Estimates, from a fitted model

# ML-estimated resistivity [μΩ cm]; ML-estimated melting temperature T_m [kelvin]
TaReB = 45 2900
Li2BaMn2N2 = 490 1300
Cd3As = 74 720
Mn2AlSi2 = 140 1400
CaCo9Si4 = 100 1600
Cd6Cu = 7.7 610
Eu2Ga3Rh = 110 1300
SmBe2 = 80 1500